Estimated by a model fitted to DFT

formula  case  functional  result
monoclinic HfO₂  Na at the Hf position neighboring an interstitial N atom  estimated HSE06 hybrid DFT  association energy (energy released on pairing) for Na_Hf⁻³ + Nᵢ⁻¹ -> (Na_Hf–Nᵢ)⁻⁴ -0.28 eV
4H-SiC  Au at the C position neighboring vanadium at the C position  estimated HSE06 hybrid DFT  association energy (energy released on pairing) for Au_C⁻¹ + vanadium_C⁺¹ -> (Au_C–vanadium_C)⁰ 1.37 eV